Rough figures, taken from calculations and perturbed at random

Q: What does approximate HSE06 give for La on Hf's site next to N on O's site in monoclinic HfO2 (P21/c) (remark: La_Hf–N_O(0) has rearranged away from the named sites; the host may rearrange around La_Hf–N_O(0))?
A: The transition level above valence band (0/-2) is 2.85 eV.

Q: What does approximate HSE06 give for the (O_{i} + H_{i}) complex in β-Ga2O3 (C2/m, #12)?
A: The transition level above valence band (+1/-1) is 2.96 eV.

Q: What does approximate HSE06 give for the (Y_{Al} + Ga_{Al}) complex in wurtzite AlN (P6_3mc, #186)?
A: The binding energy (positive if they attract) (Fermi level at the conduction band's bottom) is -0.27 eV.

Q: What does approximate HSE06 give for the (Ti_{Al} + C_{O}) complex in alpha-Al2O3 (remark: C_O–Ti_Al(+4) may not be converged)?
A: The transition level above valence band (+4/+3) is 1.71 eV.